Estimates for ideal, clean interfaces

We ran ML-predicted r²SCAN+rVV10 on Pmmn TaNi3(001) on I4/mmm La2BiO2(101) and found that its separation work is 2.02 J m-2.
When P213 CoSi(100) on Pm-3m TbMg(100) is calculated with ML-predicted r²SCAN+rVV10, the separation work is 3.2 J m-2.